Rough figures, taken from calculations and perturbed at random

Within approximate HSE06, a vacancy on the N sublattice next to a single C atom replacing N in wurtzite AlN is found to have a 0/-1 thermodynamic level (from VBM) of 4.62 eV.
Within approximate HSE06, a nearest-neighbor pair of an O vacancy and a Ge atom occupying a Si site in alpha-quartz SiO2 (remark: Ge_Si–v_O(+2) may not be converged) is found to have an energy of the +2/0 transition above the valence band top of 2.04 eV.
Ni_Cd + V_Cd complex, q = -2 in CdTe (zinc-blende, unpaired electrons: 2) was studied in approximate r2SCAN, where its migration enthalpy (in all three dimensions) equals 1.51 eV.
The V_Si defect adjacent to C at a site normally held by Si in zinc-blende SiGe (an ordered alloy) was studied in approximate HSE06 (remark: C_Si–v_Si(+2) can rearrange into a lower defect; C_Si–v_Si can rearrange into a lower defect; at or just beyond a band edge in HSE06), where its transition level above valence band (+2/+1) equals 0 eV.
A complex of the Y_La substitutional defect and Hf on the La sublattice at nearest-neighbour separation in A-type La2O3 was studied in approximate HSE06, where its binding energy evaluated at mid-gap equals 0.69 eV.
Within approximate HSE06, a nearest-neighbor pair of substitutional Nb on the Sn sublattice and In at a Sn site in rutile SnO2 is found to have a thermodynamic charge transition level (+1/0) from the valence band of 0.67 eV.
A nearest-neighbor pair of a H_i interstitial and As substituting for Ga in zinc-blende GaAs was studied in approximate HSE06, where its binding energy (positive if they attract) (As_Ga(0) + H_i(+1) → As_Ga–H_i(+1)) equals 1.89 eV.
Within approximate HSE06, a nearest-neighbor pair of substitutional nitrogen on the oxygen sublattice and a N_O substitution in rhombohedral LaAlO3 is found to have a +4/+3 level relative to the VBM of 1.33 eV.
N replacing a C atom in diamond (C) was studied in approximate HSE06, where its CBM-referenced depth of ε(+1/0) equals 2.03 eV.
A complex of Mg substituting for Hf and a Si atom occupying a Hf site in HfO2 [Pca21] was studied in approximate HSE06 (remark: some electrons of Mg_Hf–Si_Hf(-4) may be the host's own; Mg_Hf–Si_Hf(-4) may not be converged), where its fixed-charge binding energy (q = -4) equals -0.59 eV.
Within approximate r2SCAN, interstitial Ca atoms, q = +2 in GaSb [F-43m] (zinc-blende) is found to have a migration enthalpy (in all three dimensions) of 1.58 eV.
Within approximate HSE06, the nearest-neighbour pair of one Si atom in place of a host Ga atom and a single S atom replacing As in CuAu-type InGaAs2 (an ordered alloy) is found to have a complex binding energy for total charge +2 of -0.8 eV.
A complex of B substituting for Si and vanadium substituting for Si in 4H-carborundum was studied in approximate HSE, where its (−1/−2) CTL below the CBM equals 0.5 eV.
Pd in interstitial configuration in charge state 0 in GaN [P63mc] (wurtzite) was studied in approximate HSE06, where its migration energy (within the (0 0 1) plane) equals 0.69 eV.
Within approximate HSE06, fluorine in place of one sulfur atom paired with a Nb_Mo substitution in 2H-MoS2 is found to have a binding energy for all-neutral constituents of 1.64 eV.
Interstitial B diffusion in Y3Al5O12 [Ia-3d] (garnet, charge +3) was studied in approximate r2SCAN, where its rate-limiting migration barrier (in all three dimensions) equals 1.43 eV.
Within approximate HSE06, Hf on In's site next to a vacancy of In in crystalline InGaZnO4, with Ga and Zn ordered in rows (remark: Hf_In–v_In can rearrange into a lower defect) is found to have a binding energy (positive if they attract) (Hf_In(+1) + v_In(-3) → Hf_In–v_In(-2)) of 1.46 eV.
Si occupying one Zn site as a nearest neighbour of a vacant Zn site in wurtzite ZnO was studied in approximate HSE06, where its +2/+1 ionization level above the VBM equals -0.05 eV.
Within approximate r2SCAN, Cu interstitial carrying total charge +1 in Sc2O3 (bixbyite) is found to have a migration barrier (in all three dimensions) of 0.32 eV.
Ti substituting for Ga paired with the O vacancy in β-Ga2O3 was studied in approximate HSE06, where its ε(+3/+1) referenced to the valence band edge equals 2.57 eV.
Mn_Ti–V_Ti pair in rock-salt TiC was studied in approximate r2SCAN (remark: The search reached its limit of time before it had tried every likely hop, so a lower path is likelier than usual; The C atoms round a vacancy of Ti can bond to each other in many ways, of which a search meets only some), where its diffusion barrier (in all three dimensions) equals 6.59 eV.
The Se_Si-H_i complex in diamond cubic Si [Fd-3m] was studied in approximate HSE06, where its binding energy (positive if they attract) (Se_Si(0) + H_i(+1) → Se_Si–H_i(+1)) equals 2.23 eV.
Sb_i(-1) in ZrSiO4 [I41/amd] (zircon-type) was studied in approximate r2SCAN, where its kinetic barrier to long-range diffusion (along [0 0 1]) equals 0.3 eV.
The Mo interstitial in the +2 charge state in rhombohedral YOF was studied in approximate r2SCAN (remark: In r2SCAN the search met a form with two or more host atoms on other elements' sites, 3.9 eV under the path's top; The program warned of excitonic_instability at the lowest form or on the highest hop, so an electronic state may not be the lowest), where its long-range migration barrier (within the (0 0 1) plane) equals 4.42 eV.